tetragonal TiAlN2(001) [rock salt (100)] deposited on orthorhombic Sb2Se3(100) | ML-r²SCAN+rVV10 with HSE06 band edges (remark: this method failed a lab check) | electron injection barrier 0.16 eV
delafossite PtCoO2(01-12) deposited on trigonal SrSb2O6(10-11) | ML-r²SCAN+rVV10 with HSE06 band edges (remark: this method failed a lab check) | electron injection barrier 1.43 eV
hcp Lu(10-10) deposited on tetragonal NdOBr(001) | ML-r²SCAN+rVV10 with HSE06 band edges (remark: this method failed a lab check; 4f levels left out) | electron injection barrier 0.95 eV
cubic LaRh2(110) deposited on hexagonal MgTe(10-10) | ML-r²SCAN+rVV10 with HSE06 band edges (remark: this method failed a lab check) | electron injection barrier 1.43 eV
hexagonal NbAu2(10-10) deposited on rhombohedral ZnTiO3(0001) | ML-r²SCAN+rVV10 with HSE06 band edges (remark: this method failed a lab check) | electron injection barrier 0.53 eV
hexagonal SrAg5(11-21) deposited on cubic SrCl2(111) | ML-r²SCAN+rVV10 with HSE06 band edges (remark: this method failed a lab check) | electron injection barrier 2.06 eV
Pm-3m AuZn(100) on F-43m InSb(110) | ML-r²SCAN+rVV10 with HSE06 band edges (remark: this method failed a lab check) | electron injection barrier -0.11 eV
hexagonal Zr5Si3(0001) deposited on tetragonal CuGaTe2(110) | ML-r²SCAN+rVV10 with HSE06 band edges (remark: this method failed a lab check) | electron injection barrier 0.64 eV
fcc Pd(111) deposited on orthorhombic ZrGeTe4(010) | ML-r²SCAN+rVV10 with HSE06 band edges (remark: this method failed a lab check) | electron injection barrier 0.40 eV
L21 Co2FeAl(100) deposited on trigonal Si3N4(10-10) | ML-r²SCAN+rVV10 with HSE06 band edges (remark: this method failed a lab check) | electron injection barrier 3.97 eV
Fd-3m NdPt2(100) on Ia-3 Y2O3(110) | ML-r²SCAN+rVV10 with HSE06 band edges (remark: this method failed a lab check; 4f levels left out) | electron injection barrier 1.60 eV
I41md TaAs(103) on F-43m InSb(100) | ML-r²SCAN+rVV10 with HSE06 band edges (remark: this method failed a lab check) | electron injection barrier 0.04 eV
bcc K(100) deposited on orthorhombic GeAsSe(001) | ML-r²SCAN+rVV10 with HSE06 band edges (remark: this method failed a lab check) | electron injection barrier 0.77 eV
Fm-3m HfN(100) on Fm-3m CdO(100), fit 2 | ML-r²SCAN+rVV10 with HSE06 band edges (remark: this method failed a lab check) | electron injection barrier -1.07 eV
fcc Ag(111) deposited on orthorhombic Ba2ZnAs2(010) | ML-r²SCAN+rVV10 with HSE06 band edges (remark: this method failed a lab check) | electron injection barrier 0.38 eV
hexagonal Hf(0001) deposited on rhombohedral RhF3(01-12) | ML-r²SCAN+rVV10 with HSE06 band edges (remark: this method failed a lab check) | electron injection barrier 1.31 eV
tetragonal TiAlN2(001) [rock salt (100)] deposited on trigonal La2O2Se(0001) | ML-r²SCAN+rVV10 with HSE06 band edges (remark: this method failed a lab check) | electron injection barrier 0.39 eV
P4/mmm CoPt(101) on P-1 Mg2V2O7(001) | ML-r²SCAN+rVV10 with HSE06 band edges (remark: this method failed a lab check) | electron injection barrier 0.65 eV
tetragonal Fe2B(001) deposited on trigonal La2O3(0001) | ML-r²SCAN+rVV10 with HSE06 band edges (remark: this method failed a lab check) | electron injection barrier 1.86 eV
fluorite-type PtIn2(111) deposited on tetragonal SrMoO4(001) | ML-r²SCAN+rVV10 with HSE06 band edges (remark: this method failed a lab check) | electron injection barrier 0.67 eV
R-3m Bi4Se3(0001) on P21/m HfS3(001) | ML-r²SCAN+rVV10 with HSE06 band edges (remark: this method failed a lab check) | electron injection barrier 0.19 eV
monoclinic CuAl(001) deposited on orthorhombic FeSe2(001) | ML-r²SCAN+rVV10 with HSE06 band edges (remark: this method failed a lab check) | electron injection barrier 1.14 eV
CsCl-type HoHg(110) deposited on trirutile ZnSb2O6(100), fit 3 | ML-r²SCAN+rVV10 with HSE06 band edges (remark: this method failed a lab check; 4f levels left out) | electron injection barrier -0.62 eV
Cmcm ScGe(010) on Aea2 Si2CN4(100) | ML-r²SCAN+rVV10 with HSE06 band edges (remark: this method failed a lab check) | electron injection barrier 2.67 eV
fcc Pd(111) deposited on orthorhombic Ag2BaSnSe4(010) | ML-r²SCAN+rVV10 with HSE06 band edges (remark: this method failed a lab check) | electron injection barrier 0.88 eV
Fm-3m Cu(100) on F-43m BeTe(100), fit 2 | ML-r²SCAN+rVV10 with HSE06 band edges (remark: this method failed a lab check) | electron injection barrier 1.77 eV
fcc Ag(110) deposited on monoclinic Cu2GeS3(010) | ML-r²SCAN+rVV10 with HSE06 band edges (remark: this method failed a lab check) | electron injection barrier 0.55 eV
marcasite-type CuSe2(101) deposited on half-Heusler VFeSb(110), fit 2 | ML-r²SCAN+rVV10 with HSE06 band edges (remark: this method failed a lab check) | electron injection barrier 0.67 eV
hexagonal YGa2(10-11) deposited on hexagonal AlN(10-10) | ML-r²SCAN+rVV10 with HSE06 band edges (remark: this method failed a lab check) | electron injection barrier 2.59 eV
orthorhombic SrRuO3(010) deposited on cubic CaO(100) | ML-r²SCAN+rVV10 with HSE06 band edges (remark: this method failed a lab check) | electron injection barrier 2.93 eV
Td-WTe2(001) deposited on tetragonal CdZnTe2(100) [zincblende (110)] | ML-r²SCAN+rVV10 with HSE06 band edges (remark: this method failed a lab check) | electron injection barrier 0.84 eV
Pm-3m VRh3(111) on Pmc21 InGaN2(010) [wurtzite (10-10)] | ML-r²SCAN+rVV10 with HSE06 band edges (remark: this method failed a lab check) | electron injection barrier 0.01 eV